SnS2 monolayer in contact with Ta2Se
functional: ML-r2SCAN+rVV10 with HSE06 band edges
remark: this method failed a lab check
electron barrier: 0.2 eV

GeSe monolayer in contact with Rh(111)
functional: ML-r2SCAN+rVV10 with HSE06 band edges
remark: this method failed a lab check
electron barrier: 0.8 eV

SnS monolayer in contact with Tl(0001)
functional: ML-r2SCAN+rVV10 with HSE06 band edges
remark: this method failed a lab check
electron barrier: 0.6 eV

WSSe monolayer (Se side down) in contact with IrTe2
functional: ML-r2SCAN+rVV10 with HSE06 band edges
remark: this method failed a lab check
electron barrier: 1.4 eV

monolayer MoSi2N4 on Mo(110)
functional: ML-r2SCAN+rVV10 with HSE06 band edges
remark: this method failed a lab check
electron barrier: 0.0 eV

HfSe2 monolayer in contact with Ca2N
functional: ML-r2SCAN+rVV10 with HSE06 band edges
remark: this method failed a lab check
electron barrier: 0.1 eV

monolayer SnSe on TiS2
functional: ML-r2SCAN+rVV10 with HSE06 band edges
remark: this method failed a lab check
electron barrier: 1.6 eV

monolayer PbI2 on Mo(110)
functional: ML-r2SCAN+rVV10 with HSE06 band edges
remark: this method failed a lab check
electron barrier: 1.0 eV

WSSe monolayer (S side down) in contact with AuIn2(111)
functional: ML-r2SCAN+rVV10 with HSE06 band edges
remark: this method failed a lab check
electron barrier: 0.4 eV

MoSSe monolayer (Se side down) in contact with MoSi2(110)
functional: ML-r2SCAN+rVV10 with HSE06 band edges
remark: this method failed a lab check
electron barrier: 0.7 eV

WSSe monolayer (Se side down) in contact with PdBi2
functional: ML-r2SCAN+rVV10 with HSE06 band edges
remark: this method failed a lab check
electron barrier: 0.7 eV

MoSSe monolayer (Se side down) in contact with Ir(111)
functional: ML-r2SCAN+rVV10 with HSE06 band edges
remark: this method failed a lab check
electron barrier: 1.0 eV

monolayer InSe on In(101)
functional: ML-r2SCAN+rVV10 with HSE06 band edges
remark: this method failed a lab check
electron barrier: 0.1 eV

monolayer ZrNCl on HfN(100)
functional: ML-r2SCAN+rVV10 with HSE06 band edges
remark: this method failed a lab check
electron barrier: -0.2 eV

monolayer TiS3 on Ru(10-11)
functional: ML-r2SCAN+rVV10 with HSE06 band edges
remark: this method failed a lab check
electron barrier: 0.0 eV

monolayer WSSe (Se side down) on CoSi2(111)
functional: ML-r2SCAN+rVV10 with HSE06 band edges
remark: this method failed a lab check
electron barrier: 1.7 eV

ZrSe3 monolayer in contact with Cu(100)
functional: ML-r2SCAN+rVV10 with HSE06 band edges
remark: this method failed a lab check
electron barrier: 0.3 eV

α-In2Se3 monolayer (octahedral In down) in contact with IrTe2
functional: ML-r2SCAN+rVV10 with HSE06 band edges
remark: this method failed a lab check
electron barrier: -0.2 eV

arsenene monolayer in contact with Ir(100)
functional: ML-r2SCAN+rVV10 with HSE06 band edges
remark: this method failed a lab check
electron barrier: 1.0 eV

Sb2Te3 monolayer in contact with Zn(10-10)
functional: ML-r2SCAN+rVV10 with HSE06 band edges
remark: this method failed a lab check
electron barrier: -0.1 eV

monolayer PbI2 on Pb(111)
functional: ML-r2SCAN+rVV10 with HSE06 band edges
remark: this method failed a lab check
electron barrier: -0.3 eV

monolayer WSSe (Se side down) on Sn(101)
functional: ML-r2SCAN+rVV10 with HSE06 band edges
remark: this method failed a lab check
electron barrier: 1.1 eV

MoSSe monolayer (Se side down) in contact with Au(100)
functional: ML-r2SCAN+rVV10 with HSE06 band edges
remark: this method failed a lab check
electron barrier: 0.9 eV

Bi2Se3 monolayer in contact with PdTe2
functional: ML-r2SCAN+rVV10 with HSE06 band edges
remark: this method failed a lab check
electron barrier: -0.6 eV

α-In2Se3 monolayer (tetrahedral In down) in contact with RuO2(110)
functional: ML-r2SCAN+rVV10 with HSE06 band edges
remark: this method failed a lab check
electron barrier: 1.0 eV

SnS monolayer in contact with Cu(111)
functional: ML-r2SCAN+rVV10 with HSE06 band edges
remark: this method failed a lab check
electron barrier: 0.9 eV

monolayer GaS on Al(100)
functional: ML-r2SCAN+rVV10 with HSE06 band edges
remark: this method failed a lab check
electron barrier: 0.8 eV

monolayer GeS on Bi(0001)
functional: ML-r2SCAN+rVV10 with HSE06 band edges
remark: this method failed a lab check
electron barrier: 1.1 eV

PtSe2 monolayer in contact with ZrTe2
functional: ML-r2SCAN+rVV10 with HSE06 band edges
remark: this method failed a lab check
electron barrier: 0.9 eV

monolayer PbI2 on Bi(0001)
functional: ML-r2SCAN+rVV10 with HSE06 band edges
remark: this method failed a lab check
electron barrier: -0.1 eV

Bi2Se3 monolayer in contact with Pd(111)
functional: ML-r2SCAN+rVV10 with HSE06 band edges
remark: this method failed a lab check
electron barrier: -0.5 eV

monolayer BiOI on As(01-12)
functional: ML-r2SCAN+rVV10 with HSE06 band edges
remark: this method failed a lab check
electron barrier: -0.2 eV